{"formula": "melt-quenched amorphous Si6As19Se45S30 (at.%)", "xc": "ML-r²SCAN+D3", "remark": "a learned potential made the glass", "estimated bandgap without tail states [eV]": 1.89}
{"formula": "melt-quenched amorphous Ga20Ge18Si8As54 (at.%)", "xc": "ML-HSE06", "remark": "a learned potential made the glass", "estimated bandgap without tail states [eV]": 1.88}
{"formula": "melt-quenched amorphous Ga15Ge7Se10S68 (at.%)", "xc": "ML-r²SCAN+D3", "remark": "a learned potential made the glass", "estimated bandgap without tail states [eV]": 1.70}
{"formula": "melt-quenched amorphous As17Sb3Te80 (at.%)", "xc": "ML-HSE06", "remark": "a learned potential made the glass", "estimated bandgap without tail states [eV]": 1.16}